LaCuS2 (No. 19) was studied in ML-r²SCAN, where its electron effective mass m* equals 0.90 m_e.
Within ML-r²SCAN, Zn5SeTe4 (No. 82) is found to have an electron effective mass m* of 0.120 m_e.
Within ML-r²SCAN, BaCa2F6 (No. 119) is found to have an electron effective mass m* of 0.60 m_e.
CaPr2Se4 (No. 122) was studied in ML-r2SCAN+rVV10, where its electron effective mass m* equals 0.68 m_e.